Estimates only: a machine-learned model predicted what each named method would give, and no value below is a calculation or measurement. Some random noise has been added.

Using estimated r2SCAN, we find that the interfacial work of separation (both surfaces relaxed, impurity retained by the one that binds it more strongly) for the Au(111)/rock salt-type TiN(001) interface after the addition of 0.42 ML of B (remark: not checked against measurements) is 1.55 J/m².
For the nearest-neighbour configuration of a single As atom replacing Cd and the F_Te substitutional defect in zinc-blende CdTe (remark: all defects neutral), the estimated HSE06 defect-defect binding energy is 0.8 eV.
The table lists the estimated HSE06 attachment energy (one extra neutral interstitial joining a neutral cluster, positive if bound) for O at an interstitial site bound to a monovacancy with two Se substituted in its first shell in silicon as 2.5 eV.
Going by estimated r2SCAN, the segregation energy (energy change on moving the dopant from inside the semiconductor to its most stable interface site) for Cr at an interstitial site where Sn meets Si(110) (remark: an idealized interface) should be about -1.34 eV.
For Sn(100) bonded to Ni2B(101) (CuAl2 structure) with an amount of S equivalent to 0.38 ML in between (remark: this method has passed no lab check, and failed one on pairs that react), we find the estimated r2SCAN+rVV10 separation energy per unit area (after relaxation, impurity kept on the side that minimizes the energy) to be 1.2 J/m2.
With estimated r2SCAN, the energy of segregation (dopant at the optimal interface site minus dopant in the semiconductor) for the Ti3Rh5/Si(110) interface with interstitial Cu (remark: an idealized interface) is -1.85 eV.
For the nearest-neighbour pair of one Sr atom in place of a host Sc atom and a single Sc vacancy in bixbyite Sc2O3, the estimated HSE06 binding energy (energy released when two neutral defects form a neutral pair) is -1.17 eV.
Estimated r2SCAN | the Nb3Rh (relaxed from COD 1538197)/Si(001) interface with the Ru interstitial (remark: an idealized interface) | dopant segregation energy (positive if the dopant prefers the semiconductor interior to every interface site) | -2.2 eV
Within the estimated HSE06 approximation, the association energy (energy released on pairing, with all species neutral) for fluorite CaF2 containing an interstitial Ni atom and O on the F sublattice as nearest neighbours takes the value 6.5 eV.
Estimated r2SCAN puts the segregation energy for WNi4 on Si(111) with interstitial F at the interface (remark: an idealized interface) at -1.2 eV.
Applied to TiN(001) deposited over 2.3 atoms of F per square nanometre on ZrO2(100) (polar orthorhombic hafnia structure) (remark: not checked against measurements), estimated r2SCAN gives the interfacial work of separation (both surfaces relaxed, impurity retained by the one that binds it more strongly) as 1.4 J/m².
